Estimated by a model fitted to DFT

[estimated HSE06] 2H-MoS2, nearest-neighbor pair of a missing sulfur atom and yttrium at a molybdenum site: binding energy (positive if they attract) (Fermi level at the conduction band's bottom) = -0.02 eV
[surrogate HSE06] HfZrO4 in Pc, nearest-neighbor pair of a Be_i interstitial and a Zr vacancy, an ordered alloy: binding energy (positive if they attract) (v_Zr(-1) + Be_i(+2) → v_Zr–Be_i(+1)) = 2.26 eV
[surrogate HSE06] alpha-quartz GeO2 in P3121, fluorine atom at an interstitial site beside beryllium on the germanium site (remark: shallow levels aren't counted): ε(0/-1) − E_V = 2.09 eV
[surrogate HSE06] hexagonal La2O3 in P-3m1, fluorine at an oxygen site beside carbon on the oxygen site: energy gain upon C_O(+4) + F_O(+1) → C_O–F_O(+5) = -0.46 eV
[surrogate HSE06] zinc-blende GaSb, Mo on Ga's site next to interstitial H (remark: shallow levels aren't counted): E_C − ε(+2/+1) = 0.71 eV
[estimated HSE06] silicon, Ag on the Si site paired with a Co atom at an interstitial site (remark: shallow levels aren't counted): transition level for 0/-1 relative to the VBM = 0.8 eV
[estimated r2SCAN] Ge, Ru in interstitial configuration carrying total charge +2, diamond-cubic: migration barrier = 0.87 eV
[surrogate HSE06] bixbyite Sc2O3, La_Sc with a neighbouring V_Sc [-3]: migration barrier = 2.93 eV
[surrogate HSE06] polar orthorhombic HfO2, 1NN complex of the F interstitial with the Fe_i defect (remark: shallow levels aren't counted): ε(-1/-3) referenced to the valence band edge = 5.47 eV
[estimated HSE06] anatase TiO2, interstitial O atom immediately neighbouring an interstitial C atom (remark: shallow levels aren't counted): energy of the 0/-2 transition below the conduction band bottom = 0.04 eV
[surrogate r2SCAN] cuprite Cu2O, interstitially diffusing Ru with charge 0: long-range migration barrier = 0.96 eV
[surrogate HSE06] monoclinic ZrO2, W_Zr-K_i complex (remark: shallow levels aren't counted): E_C − ε(+1/0) = 0.71 eV
[ML-HSE06] SiGe, ordered as zinc blende (the real alloy is random), extra, interstitial F atom beside a Cu atom at an interstitial site: binding energy, neutral complex from neutral partners = 1.66 eV
[estimated HSE06] zinc-blende GaP, one Sc atom in place of a host Ga atom paired with a single Ag atom replacing Ga at nearest-neighbour distance (remark: shallow levels aren't counted): transition level above valence band (-1/-2) = 0.84 eV
[ML-estimated HSE06] β-Ga2O3, Al atom occupying a Ga site next to a F atom at an interstitial site (remark: shallow levels aren't counted): transition level above valence band (+1/0) = 0.58 eV
[estimated r2SCAN] ZrSiO4, +3 state of the Ta interstitial, zircon-type: diffusion barrier = 0.57 eV